These calculated values have been blurred a little, so none is exact

Calculations on the nearest-neighbour configuration of In at a site normally held by Hf and Zr on the Hf sublattice in monoclinic HfO2 (P21/c) with approximate HSE06 yield a binding energy, neutral complex from neutral partners of 0.05 eV.